Estimates for ideal, clean interfaces

Task: estimate the ML-estimated r2SCAN+rVV10 result for the interface between Pt$_{3}$Sn(111) and Mo-terminated MoB$_{2}$(0001) (remark: this method has passed no lab check, and failed one on pairs that react).
Answer: work of separation (WoS) 4.15 J/m2

Task: estimate the ML-estimated r2SCAN+rVV10 result for hexagonal V$_{2}$AlC(0001)/hexagonal Hf$_{5}$Si$_{3}$(10$\bar{1}$0).
Answer: work of interfacial separation 4.83 J/m2

Task: estimate the ML-estimated r2SCAN+rVV10 result for P21/m ZrS3(001) on I41/a BaMoO4(101).
Answer: work of interfacial separation 0.3 J/m2

Task: estimate the ML-estimated r2SCAN+rVV10 result for Cmcm Sr3Sn2O7(100) on Fm-3m MgS(100).
Answer: work of interfacial separation 0.64 J/m2

Q: What does ML-estimated r2SCAN+rVV10 give for TaN(10$\bar{1}$0) [P$\bar{6}$m2]/A15 Nb$_{3}$Te(110)?
A: The work of interfacial separation is 3.56 J/m2.

Q: What does ML-estimated r2SCAN+rVV10 give for L12 ThRh$_{3}$(111)/orthorhombic RuP$_{2}$(001) (remark: this method failed a lab check: work of separation)?
A: The work of interfacial separation is 3.94 J/m2.

Task: estimate the ML-estimated r2SCAN+rVV10 result for cubic ZrB$_{12}$(111)/hexagonal V$_{2}$AlC(0001).
Answer: work of interfacial separation 7.87 J/m2

Q: What does ML-estimated r2SCAN+rVV10 give for tetragonal TiGa$_{3}$(101)/orthorhombic Cu$_{3}$Ge(100)?
A: The work of interfacial separation is 2.55 J/m2.

Q: What does ML-estimated r2SCAN+rVV10 give for cubic RuAl(110)/trigonal Ta$_{2}$C(01$\bar{1}$1)?
A: The work of interfacial separation is 4.42 J/m2.

Task: estimate the ML-estimated r2SCAN+rVV10 result for CsCl-type TiTc(100)/monoclinic CuNbO$_{3}$(110) (remark: this method failed a lab check: work of separation).
Answer: work of interfacial separation 2.44 J/m2

Q: What does ML-estimated r2SCAN+rVV10 give for C2/m NbTe2(20-1) on Pm-3m Ca3BiN(100) (remark: this method failed a lab check: work of separation)?
A: The work of interfacial separation is 0.92 J/m2.

Q: What does ML-estimated r2SCAN+rVV10 give for Mo(110) on SiC(110) (zinc blende structure) (remark: this method failed its lab check)?
A: The work of separation (WoS) is 4.04 J/m2.